Machine-learning estimates, not calculations

Sr2Nb5O9(001) [P4/mmm]/Li2AgSb(100) [F-43m] by ML-r²SCAN+rVV10 (remark: this method failed a lab check: work of separation) → work of separation 1.37 J/m²
Im-3m Na(110) on P4/nmm BiOI(001) by ML-r²SCAN+rVV10 (remark: this method failed a lab check: work of separation) → work of separation 0.51 J/m²